Machine-learning estimates (not simulated directly):

1. VGe2 on 3C-SiC(001): ML-r2SCAN with HSE06 band edges (remark: this method failed a lab check) Schottky barrier Φ_n 0.4 eV
2. Hf2Ga on CdSe(0001): ML-r2SCAN with HSE06 band edges (remark: this method failed a lab check) Schottky barrier Φ_n -0.6 eV